ML-HSE06 + spin-orbit coupling predicts that GaP0.6875Sb0.3125/Al0.0625Ga0.9375As0.75Sb0.25 on GaAs(001) (remark: this method failed a lab check) has a valence band offset (first layer relative to the second layer) of -0.17 eV. ML-HSE06 + spin-orbit coupling gives the junction between In<sub>0.3125</sub>Ga<sub>0.6875</sub>As<sub>0.75</sub>Sb<sub>0.25</sub> and In<sub>0.75</sub>Al<sub>0.25</sub>As<sub>0.625</sub>P<sub>0.375</sub> on a (001) InP substrate (remark: this method failed a lab check) a valence band offset (first layer relative to the second layer) of 0.53 eV. ML-HSE06 + spin-orbit coupling gives the junction between In<sub>0.375</sub>Ga<sub>0.625</sub>As<sub>0.125</sub>Sb<sub>0.875</sub> and InAlSb (25% In) on a (001) InP substrate (remark: this method failed a lab check) a valence band offset (first layer relative to the second layer) of 0.29 eV. ML-HSE06 + spin-orbit coupling gives the junction between In<sub>0.9375</sub>Ga<sub>0.0625</sub>As<sub>0.4375</sub>P<sub>0.5625</sub> and In<sub>0.5625</sub>Al<sub>0.0625</sub>Ga<sub>0.375</sub>As on a (001) InP substrate (remark: this method failed a lab check) a valence band offset (first layer relative to the second layer) of -0.16 eV.